ML-r2SCAN+rVV10 predicts that Ba2Ag2SbAs [P-1] has a states at Fermi level of 0.018 per eV per atom.
ML-DFT-PBEsol predicts that LaTiN2 [P4/nmm] has a states at Fermi level of 0.44 per eV per atom.